OSr2Pd9 in R-3m was studied in ML-r2SCAN meta-GGA, where its bare plasma frequency ω_pl equals 2.66 eV.
Within ML-r2SCAN meta-GGA, NdYO2S in P3m1 is found to have an electron effective mass m* of 0.74 m_0.
Lu6STe2 in P2_1/c was studied in ML-r2SCAN meta-GGA, where its predicted band gap equals 0.00 eV.
β-Al0.5In0.25Ga1.25O3/β-Al0.5In0.5GaO3, strained to β-Al0.25Ga1.75O3 (−201) was studied in an ML model of a dielectric-dependent hybrid + SOC (remark: this method failed a lab check), where its VBO (β-Al0.5In0.25Ga1.25O3 − β-Al0.5In0.5GaO3) equals -0.26 eV.
Within ML-r2SCAN meta-GGA, a GdSi contact to 4H-SiC(000-1) is found to have an interface energy E_int of 1.93 J/m^2.
Within ML-r2SCAN with HSE06 band edges, a substitutional Al impurity at the Be site in BeTe in P6_3mc (remark: further charges may be stable) is found to have an ε(0/+) − E_v of 2.37 eV.
Within ML-r2SCAN+rVV10, Fm-3m La(100) on F-43m HoAuSn(110) (remark: this method failed a lab check) is found to have a W_sep of 2.05 J/m^2.
In0.125Al0.6875Ga0.1875As0.5625P0.4375/GaAs0.75P0.25, strained to GaP (001) was studied in ML-HSE06 + SOC (remark: this method failed a lab check), where its VBO (In0.125Al0.6875Ga0.1875As0.5625P0.4375 − GaAs0.75P0.25) equals -0.47 eV.